Q: What does ML-r2SCAN with HSE06's shift give for Ge0.39Te0.37S0.24 glass (remark: a learned potential made the glass; this method failed a lab check)?
A: The estimated Tauc gap is 0.7 eV.

Q: What does ML-r2SCAN with HSE06's shift give for Si0.67B0.2La0.13O1.835 glass (remark: a learned potential made the glass; this method failed a lab check)?
A: The estimated Tauc gap is 6.7 eV.

Task: estimate the ML-r2SCAN with HSE06's shift result for a-PbO–Al2O3–GeO2 (79.6 mol% PbO, 10.5 mol% Al2O3, 9.9 mol% GeO2) (remark: a learned potential made the glass; this method failed a lab check).
Answer: estimated Tauc gap 2.9 eV

Task: estimate the ML-r2SCAN with HSE06's shift result for Mg0.54Si0.33Zr0.07Al0.06O1.43 glass (remark: a learned potential made the glass; this method failed a lab check).
Answer: estimated Tauc gap 5.7 eV

Q: What does ML-r2SCAN with HSE06's shift give for Si0.87Lu0.13O1.94 glass (remark: a learned potential made the glass; this method failed a lab check)?
A: The estimated Tauc gap is 6.8 eV.

Task: estimate the ML-r2SCAN with HSE06's shift result for amorphous Ni2Se70S28 (remark: a learned potential made the glass; this method failed a lab check).
Answer: estimated Tauc gap 1.6 eV

Task: estimate the ML-r2SCAN with HSE06's shift result for amorphous Ta57La30Hf13 oxide (remark: a learned potential made the glass; this method failed a lab check).
Answer: estimated Tauc gap 4.9 eV

Task: estimate the ML-r2SCAN with HSE06's shift result for amorphous Zr46La46Bi8 oxide (remark: a learned potential made the glass; this method failed a lab check).
Answer: estimated Tauc gap 4.4 eV

Task: estimate the ML-r2SCAN with HSE06's shift result for Ge0.55Nb0.45O2.225 glass (remark: a learned potential made the glass; this method failed a lab check).
Answer: estimated Tauc gap 4.6 eV

Task: estimate the ML-r2SCAN with HSE06's shift result for amorphous As23Si18Se59 (remark: a learned potential made the glass; this method failed a lab check).
Answer: estimated Tauc gap 2.0 eV

Task: estimate the ML-r2SCAN with HSE06's shift result for Ta0.76Ti0.18Ge0.06O2.38 glass (remark: a learned potential made the glass; this method failed a lab check).
Answer: estimated Tauc gap 4.5 eV

Task: estimate the ML-r2SCAN with HSE06's shift result for Zr0.63Nb0.21Si0.16O2.105 glass (remark: a learned potential made the glass; this method failed a lab check).
Answer: estimated Tauc gap 4.5 eV

Task: estimate the ML-r2SCAN with HSE06's shift result for amorphous In44Ba20Al19Sn17 oxide (remark: a learned potential made the glass; this method failed a lab check).
Answer: estimated Tauc gap 2.9 eV

Q: What does ML-r2SCAN with HSE06's shift give for Bi0.5Pb0.29Si0.21O1.46 glass (remark: a learned potential made the glass; this method failed a lab check)?
A: The estimated Tauc gap is 3.4 eV.

Q: What does ML-r2SCAN with HSE06's shift give for amorphous Ca50B29As21 oxide (remark: a learned potential made the glass; this method failed a lab check)?
A: The estimated Tauc gap is 5.3 eV.

Task: estimate the ML-r2SCAN with HSE06's shift result for Ti0.74Sc0.22Si0.04O1.89 glass (remark: a learned potential made the glass; this method failed a lab check).
Answer: estimated Tauc gap 4.1 eV